Estimated by a model fitted to DFT

ML-predicted r2SCAN+rVV10 predicts that Cd(0001) on TiC(001) (rock salt structure) (remark: this method has passed no lab check, and failed one on pairs that react) has a work of separation of 1.27 J/m². ML-predicted r2SCAN+rVV10 gives R-3m Sb2Te3 (0001) covered by P6_3/mmc GaS (0001) a work of separation of 0.21 J/m². ML-predicted r2SCAN+rVV10 predicts that I4/mcm Ta2Ni (211) covered by Pm-3m LaB6 (111) has a work of separation of 3.6 J/m². ML-predicted r2SCAN+rVV10 gives P63/mmc Cd(10-10) on Cmcm Sr3Sn2O7(100) (remark: this method failed a lab check: work of separation) a work of separation of 0.8 J/m². ML-predicted r2SCAN+rVV10 gives I-42d ZnSnSb2 (101) covered by Fm-3m ZrO2 (111) a work of separation of 0.5 J/m². ML-predicted r2SCAN+rVV10 predicts that Fm-3m Rb2PtCl6(111) on P-3m1 Nd2O3(0001) has a work of separation of 0.87 J/m². ML-predicted r2SCAN+rVV10 gives I4_1/amd CaCrO4 (100) covered by P4_2/mnm Ti2N (110) (remark: this method failed a lab check: work of separation) a work of separation of 4.32 J/m². ML-predicted r2SCAN+rVV10 predicts that P6_3mc ZnS (10-10) [4H polytype] covered by Cmcm Fe3Al2Si4 (001) (remark: this method failed a lab check: work of separation) has a work of separation of 1.55 J/m². ML-predicted r2SCAN+rVV10 gives V (110)/GaN (10−10) (wurtzite type) (remark: this method failed its lab check) a work of separation of 3.35 J/m². ML-predicted r2SCAN+rVV10 predicts that Pm-3m RuAl(110) on I41/amd ZrSiO4(100) (remark: this method failed a lab check: work of separation) has a work of separation of 1.07 J/m². ML-predicted r2SCAN+rVV10 gives Im-3m Mo(110) on Pm-3m TbZn(110) a work of separation of 3.49 J/m². ML-predicted r2SCAN+rVV10 gives Pbcn MgNb2O6 (100) covered by Fm-3m MgO (100) a work of separation of 1.13 J/m². ML-predicted r2SCAN+rVV10 gives Pm-3m MgPd (110) covered by Pnma Ir2Si (001) a work of separation of 3.11 J/m². ML-predicted r2SCAN+rVV10 gives Im-3m Nb (110) covered by P6_3/mmc Tm (10-11) a work of separation of 3.03 J/m². ML-predicted r2SCAN+rVV10 gives P63/mmc Tb(10-11) on R-3m RbDyO2(10-14) (remark: this method failed a lab check: work of separation) a work of separation of 1.26 J/m². ML-predicted r2SCAN+rVV10 gives P4_2/mnm NiF2 (100) covered by Fm-3m Pd (110) (remark: this method failed a lab check: work of separation) a work of separation of 0.76 J/m². ML-predicted r2SCAN+rVV10 predicts that P6_3/mmc Co (0001) covered by P-42_1c Pd4Se (100) has a work of separation of 3.4 J/m². ML-predicted r2SCAN+rVV10 gives Pnma SrCaSi (001) covered by R-3c IrF3 (01-12) a work of separation of 2.9 J/m². ML-predicted r2SCAN+rVV10 predicts that P3121 GeO2(10-10) on P3121 GaPO4(10-10) has a work of separation of 1.98 J/m². ML-predicted r2SCAN+rVV10 gives P6/mmm FeSn (10-10) covered by C2/m Nb6C5 (110) a work of separation of 2.69 J/m². ML-predicted r2SCAN+rVV10 predicts that Pm-3m YbHg (110) covered by Fd-3m LuIr2 (100) has a work of separation of 2.99 J/m². ML-predicted r2SCAN+rVV10 predicts that P-3m1 MgI2 (0001) covered by Fd-3m HfW2 (100) (remark: this method failed a lab check: work of separation) has a work of separation of 0.68 J/m². ML-predicted r2SCAN+rVV10 gives Pmmn Ag3Sn (100) covered by Pm-3m YMg (110) a work of separation of 2.19 J/m². ML-predicted r2SCAN+rVV10 predicts that P-3m1 CaMg2Bi2 (0001) covered by F-43m ZnTe (111)B has a work of separation of 0.85 J/m². ML-predicted r2SCAN+rVV10 gives F-43m ZnTe(111)A on Fm-3m PbS(111) a work of separation of 0.34 J/m². ML-predicted r2SCAN+rVV10 gives F-43m GaSb (110) covered by I-42d AgAlTe2 (110) a work of separation of 1.01 J/m². ML-predicted r2SCAN+rVV10 gives I-42d ZnSiAs2 (110) covered by Im-3m Ta (110) (remark: this method failed a lab check: work of separation) a work of separation of 2.85 J/m². ML-predicted r2SCAN+rVV10 predicts that Mg (0001)/WC-ended W2C (110) (ζ-Fe2N type) (remark: this method has passed no lab check, and failed one on pairs that react) has a work of separation of 2.83 J/m². ML-predicted r2SCAN+rVV10 gives Pnnm PtO2 (110) covered by Pm-3m TiRe (100) (remark: this method failed a lab check: work of separation) a work of separation of 5.96 J/m². ML-predicted r2SCAN+rVV10 gives R-3 CrCl3 (0001) covered by P6/mmm SrAg5 (0001) (remark: this method failed a lab check: work of separation) a work of separation of 0.39 J/m². ML-predicted r2SCAN+rVV10 predicts that Li (110)/ZrO2 (100) (polar orthorhombic hafnia structure) (remark: this method failed a lab check: a work of adhesion's change between two substrates) has a work of separation of 1.57 J/m². ML-predicted r2SCAN+rVV10 gives C2/m Zn2V2O7 (021) covered by Pnma GeSe (001) a work of separation of 0.37 J/m².